## O-terminated diamond (100) contacted by chromium monoboride
ML-r2SCAN with HSE06 band edges results
remark: this method failed a lab check
Schottky barrier to the conduction band: 3.13 eV

## Hf5Ga3 on c-BN(110)
ML-r2SCAN with HSE06 band edges results
remark: this method failed a lab check
Schottky barrier to the conduction band: 3.05 eV

## AlGaN₂ (10-10) contacted by VPt
ML-r2SCAN with HSE06 band edges results
remark: this method failed a lab check
Schottky barrier to the conduction band: 1.85 eV

## gallium nitride (000-1) contacted by Lu₃Si₅
ML-r2SCAN with HSE06 band edges results
remark: this method failed a lab check
Schottky barrier to the conduction band: -0.03 eV

## RhSi on InAlAs2(001)
ML-r2SCAN with HSE06 band edges results
remark: this method failed a lab check
Schottky barrier to the conduction band: 0.61 eV

## 3C-SiC (100) contacted by silver
ML-r2SCAN with HSE06 band edges results
remark: this method failed a lab check
Schottky barrier to the conduction band: 0.50 eV

## RhGe on diamond(001)
ML-r2SCAN with HSE06 band edges results
remark: this method failed a lab check
Schottky barrier to the conduction band: 4.62 eV

## 4H-SiC (0001) contacted by zirconium monogermanide
ML-r2SCAN with HSE06 band edges results
remark: this method failed a lab check
Schottky barrier to the conduction band: 1.20 eV

## 4H-SiC (000-1) contacted by scandium antimonide
ML-r2SCAN with HSE06 band edges results
remark: this method failed a lab check
Schottky barrier to the conduction band: 1.81 eV

## 6H-SiC (0001) contacted by RuGa
ML-r2SCAN with HSE06 band edges results
remark: this method failed a lab check
Schottky barrier to the conduction band: 1.19 eV

## 6H-SiC (000-1) contacted by Zr₃Si₂
ML-r2SCAN with HSE06 band edges results
remark: this method failed a lab check
Schottky barrier to the conduction band: 0.99 eV

## InAlAs₂ (001) contacted by Yb₃Ge₅
ML-r2SCAN with HSE06 band edges results
remark: this method failed a lab check
Schottky barrier to the conduction band: 0.19 eV

## silicon (100) contacted by Lu₅Si₃, with As segregated at the interface
ML-r2SCAN with HSE06 band edges results
remark: this method failed a lab check
Schottky barrier to the conduction band: 0.17 eV

## InAlAs₂ (110) contacted by PdBi₂
ML-r2SCAN with HSE06 band edges results
remark: this method failed a lab check
Schottky barrier to the conduction band: 0.66 eV

## diamond (111) contacted by PdBi₂
ML-r2SCAN with HSE06 band edges results
remark: this method failed a lab check
Schottky barrier to the conduction band: 4.07 eV

## ScSe on AlGaN2(10-10)
ML-r2SCAN with HSE06 band edges results
remark: this method failed a lab check
Schottky barrier to the conduction band: 1.58 eV